Predictions of a model fitted to DFT (not simulated directly):

When Al4 Ga1 Sc3 Se2 Te8 (space group #1) is calculated with ML-r²SCAN+rVV10, the estimated smallest direct gap including spin–orbit coupling (SOC) is 1.10 eV. We ran ML-r2SCAN on Fe2 Pb1 Sr2 (space group #65) and found that its elastic stiffness constant C11 is 70 GPa.